Approximate values: calculated results with some random noise added.

Within the approximate r2SCAN+rVV10 with HSE06 band edges approximation, the hole barrier for 1L h-BN/Tl(10-10) takes the value about 3.06 eV.
The value we adopt for the approximate r2SCAN with HSE06 band edges hole barrier of a RhSn2 contact to Si(110) (remark: this method failed its lab check) is about 0.50 eV.
With approximate r2SCAN with hybrid band edges, the hole barrier for a film of a-Al0.8Y0.2O1.5 on GaSb (remark: a learned potential made the glass; this method failed its lab check) is 3.89 eV.
Applied to the hexagonal Ti2AlC(0001)/cubic Rb2Se(111) interface (remark: this method failed a lab check: a barrier's change between two metals on one substrate), approximate r2SCAN+rVV10 with HSE06 band edges gives the hole barrier as 2.1 eV.
Approximate r2SCAN+rVV10 with HSE06 band edges puts the hole barrier for the Fe2P-type Pd2Si(10-10)/cubic GeTe(100) interface (remark: this method failed a lab check: a barrier's change between two metals on one substrate) at 0.27 eV.
